Rh4Zn3Al (Im-3m)
functional: ML-r2SCAN meta-GGA
intensity reflection coefficient at 550 nm: 48.9 %

InGe (P63/mmc)
functional: ML-r2SCAN meta-GGA
imaginary dielectric function ε_2 (interband only) at 0.75 eV: 20.2

tetragonal Sr2MnSe2F2 (P-4m2)
functional: ML-r2SCAN meta-GGA
predicted band-gap deformation potential dE_g/d ln V: -0.18 eV

cubic TiRhPtCu (F-43m)
functional: ML-r2SCAN meta-GGA
intensity reflection coefficient at 450 nm: 57.2 %

Ba4EuRe2O12 (R-3m)
functional: ML-r2SCAN meta-GGA
Θ_CW: 62 K

NbPd3 on Ge(111)
functional: ML-r²SCAN with HSE06 band edges
remark: this method failed a lab check
p-type SBH: 0.03 eV

orthorhombic Mg14Si16Br3O44F (Aea2)
functional: ML-r2SCAN meta-GGA
predicted V(∂E_g^dir/∂V): -4.16 eV

orthorhombic Cs8TmIn3Bi4S16 (Fdd2), at a temperature of 300 K
functional: ML-r²SCAN+rVV10
median heat-carrier MFP: 13.6 nm

tetragonal Zn2SnThP4 (I-4), holmium replacing thorium
functional: ML-r²SCAN with HSE06 band edges
remark: further charges may be stable; 4f levels left out
trap depth E_c − E_t (0/-): 1.42 eV

tetragonal MnFeRhMg (P-4m2)
functional: ML-r2SCAN meta-GGA
universal elastic anisotropy index: 1.85

Al2OSe2 (C2/m), at 300 K
functional: ML-r2SCAN meta-GGA
mode-heat-capacity-weighted average anharmonic linewidth as a percentage of frequency: 1.89

cubic SrLaIn4 (F-43m)
functional: ML-r2SCAN meta-GGA
intensity reflection coefficient at 550 nm: 59.1 %